Estimates, from a fitted model

Ag3Cl4I5K2Pt? ML-estimated forbidden gap is 1.16 electron volts.
Typical ML-estimated highest optical phonon frequency of Ag4ZnSb2: 136 cm-1
Recall: the ML-estimated fundamental gap of Ba2Te13InGa6Ag is 0.99 electronvolts.
Importantly, the ML-estimated band gap of Tl2PdI6 is 0.49 electron volts.
Pd4O5 is associated with an ML-estimated enthalpy of formation ΔH_f of -0.37 eV/atom.
Furthermore, LiScO exhibits an ML-estimated heat of formation of -2.29 eV atom⁻¹.
The ML-estimated zero-frequency dielectric constant of YFeZnO4 lies near 17.1.
For comparison, Cr0.92Ti0.08Br3 (R-3) has an ML-estimated band gap energy of 1.6 eV.